{"formula": "francium rhodium bromide FrRhBr4", "sg": "P212121, no. 19", "case": "(112) slab", "xc": "ML-r2SCAN+rVV10", "surface energy per unit area [J m-2]": 0.3}
{"formula": "ZrVInN", "sg": "P63mc", "case": "neutral N vacancy, N-rich", "xc": "ML-DFT-r2SCAN", "formation energy [eV]": 4.0}
{"formula": "Y2RuSi2", "sg": "C2/m", "case": "(20-1) surface", "xc": "ML-DFT-PBEsol", "surface energy per unit area [J m-2]": 1.1}
{"formula": "potassium manganese chloride K3Mn2Cl7", "sg": "I4/mmm, no. 139", "xc": "ML-r2SCAN+U+rVV10", "effective mass of a hole (m*h) [m₀]": 6}
{"formula": "LiAg2TaS4", "sg": "I-4", "xc": "ML-r2SCAN+rVV10", "modulus of rigidity [GPa]": 10}
{"formula": "melt-quenched amorphous gallium-germanium-tellurium (8 at.% Ga, 7 at.% Ge and 85 at.% Te)", "xc": "ML-r2SCAN+rVV10", "remark": "a learned potential made the glass", "volumetric mass density [g/cm3]": 5.5}
{"formula": "Bi0.5Y0.5LuO3–sodium antimonate heterointerface on a (001) BaZr0.5Sn0.5O3 substrate", "xc": "an ML model of a dielectric-dependent hybrid with spin–orbit coupling", "remark": "this method failed a lab check", "valence band offset ΔEv (positive if lower in the second layer) [eV]": 1.3}
{"formula": "CoTe16PtRh6", "sg": "P1", "xc": "ML-r2SCAN+rVV10", "estimated E_gap [eV]": 0.0}
{"formula": "YB2 on AlGaN2(0001)", "xc": "ML-DFT-r2SCAN", "interfacial energy [J m-2]": 0.3}
{"formula": "F10LiSb3", "sg": "P63, no. 173", "xc": "ML-DFT-r2SCAN", "low-frequency dielectric constant": 10}
{"formula": "Cr16Mg7Cu", "sg": "Cm", "case": "(111) surface", "xc": "ML-DFT-r2SCAN", "surface energy per unit area [J m-2]": 1.6}
{"formula": "K9Rb3P4S16", "sg": "P422", "case": "at 300 K", "xc": "ML-r2SCAN+rVV10", "isotopically pure κph [W/m·K]": 0.4}
{"formula": "radium hafnium oxide Ra3Hf2O7", "sg": "Cmc21, no. 36", "case": "(310) slab", "xc": "ML-DFT-r2SCAN", "E_vac − E_VBM [eV]": 3.8}
{"formula": "Cu", "case": "Hf as a dilute alloying solute", "xc": "ML-DFT-r2SCAN", "solution energy referenced to the solute's elemental chemical potential [eV]": 0.6}
{"formula": "high-temperature monoclinic BiO4P", "case": "interstitial hydrogen atom (H_i), at the chemical potential limit most favorable to the defect", "xc": "ML-r2SCAN with HSE06 band edges", "remark": "further charges may be stable", "energy of defect formation with the Fermi level at the gap centre [eV]": 0.8}
{"formula": "ordered Sr0.5Ca0.5Zn5", "sg": "Pmmm, no. 47", "xc": "ML-DFT-r2SCAN", "heat of formation [eV atom⁻¹]": -0.2}